A fitted model's guesses for real and hypothetical materials (not calculations).

According to ML-r²SCAN+rVV10, Al0.49Si0.34La0.17O1.55N0.08 glass (remark: a learned potential made the glass) has a ρ of 3.55 g/cm³.

According to ML-r²SCAN+U, the SrMg2NiF8 (110) surface (Cmmm) (from the bulk band edges) has an ionization potential (IP) of 7.70 eV.

At the ML-DFT-r2SCAN level, K2Au(IO3)5 (Cmc2_1) shows a modulus of rigidity (G) of 16.0 GPa.

According to ML-r²SCAN+rVV10, Na(110) on Ta-ended Ta2N(10−11) (ε-Fe2N structure) (remark: this method failed a lab check) has a work of separation of 1.56 J/m².

At the ML-DFT-HSE06 level, Ti replacing Ga (TiGa) in ordered In0.25Ga0.75N (Cm) (remark: further charges may be stable) shows an E(+1/0) - E_VBM of 2.17 eV.

At the ML-DFT-r2SCAN level, CsAmTe2 (P63/mmc) shows a ρ(300 K) of 92 μΩ cm.

According to ML-r²SCAN+rVV10, the GeZn (110) surface (Pm-3m) has a work function Φ of 4.53 eV.

At the ML-DFT-r2SCAN level, In3VO7 (P-1) shows an electron band mass of 2.26 m_e.

According to ML-DFT-HSE06, Y5AlSe4 (I4/m) has a predicted E_g of 0.00 eV.

At the ML-DFT-r2SCAN level, Nb3Fe8Co8Sn2 (P4/n) shows a predicted E_g of 0.00 eV.

At the ML-r²SCAN+rVV10 with HSE06 band edges level, the La2O2Se(0001) [P-3m1]/MgSiN2(010) [Pna2_1] heterojunction shows a VBO (film relative to the substrate) of 0.57 eV.

At the ML-DFT-r2SCAN level, a neutral O monovacancy (VO) in LaIn(PO4)2 (P-3) (O-rich conditions) shows a formation enthalpy of 4.39 eV.

At the ML-HSE06+SOC level, the MgTe0.6875S0.3125/CdTe0.3125Se0.6875 interface, pseudomorphic on InAs(001) (remark: this method failed a lab check) shows a CBO (second layer relative to the first layer) of -1.33 eV.

According to ML-DFT-r2SCAN, AlTi3N5 (P-3m1) has a ρ(300 K) of 77 μΩ cm.

At the ML-DFT-r2SCAN level, NdAl3(BO3)4 (P1) shows an electron band mass of 3.5 m_e.

According to ML-DFT-r2SCAN, a dilute Cu solute in Ag (P6_3/mmc) has a solution enthalpy referenced to the pure solute element of 0.44 eV.

According to ML-r²SCAN+U, the (100) surface of Na2CrReO6 (P21/c) (from the bulk band edges) has an ionization potential (IP) of 5.35 eV.

According to ML-r²SCAN+rVV10, P6/mmm TiB2(10-12) on Pnnm CaBr2(010) (remark: this method failed a lab check) has a work of separation of 0.87 J/m².

According to ML-DFT-r2SCAN, TlGe52Bi (R3m) has a predicted E_g of 0.04 eV.

According to ML-DFT-r2SCAN, Ca3TePdO10 (P2_1) (at T = 300 K) has a k_L (no isotope scattering) of 3.4 W/(m K).

According to ML-DFT-r2SCAN, the C14H12O5 (101) surface (P-1) has a surface formation energy of 0.09 J/m².

According to ML-r²SCAN+rVV10 with HSE06 band edges, Fe on Sc's site in BiScS3 (P21/m) (remark: further charges may be stable) has an E(0/−1) - E_VBM of 0.83 eV.

According to ML-DFT-r2SCAN, the Si(111)/HfMo2 interface has a specific interfacial energy of 0.09 J/m².

At the ML-r²SCAN+rVV10 level, Ca(001) on W5Si3(101) (remark: this method failed a lab check) shows a work of separation of 2.26 J/m².

At the ML-r²SCAN with HSE06's shift level, Te65B29Ge6 glass (remark: a learned potential made the glass; this method failed a lab check) shows a predicted Tauc gap of 0.96 eV.

According to ML-DFT-r2SCAN, BaSrSi4W2O16 (P2_1/c) has a modulus of rigidity (G) of 42.7 GPa.

According to ML-r²SCAN+rVV10, VFeSb(110) [F-43m] covered by ScPt(110) [Pm-3m] (remark: this method failed a lab check) has a work of separation of 2.95 J/m².

At the ML-DFT-r2SCAN level, Sc4Ni4Hg3BP3C (I-4m2) shows a K_0 of 120 GPa.

At the ML-DFT-HSE06 level, the H interstitial (H(i)) in Y2WO6 (P2_12_12_1) (remark: further charges may be stable) shows an E(0/−1) - E_VBM of 4.56 eV.

According to ML-r²SCAN+rVV10, Pd2Si(10-10) [P-62m] covered by Pd7Se4(010) [P2_12_12] (remark: this method failed a lab check) has a work of separation of 2.59 J/m².

According to an ML model of the study of adsorption in HSE06 (starting from r²SCAN's structures), the YSr2Pt (010) surface (Cmcm) has an energy of hydrogen adsorption with the Heyd–Scuseria–Ernzerhof (HSE06) functional of -0.75 eV.

According to ML-r²SCAN+rVV10 with HSE06 band edges, the F interstitial (F(i)) in Sr3P2Se8 (P2_1/c) (growth conditions giving the lowest defect formation energy) (remark: further charges may be stable) has a defect formation energy with E_F halfway between the VBM and CBM of 1.25 eV.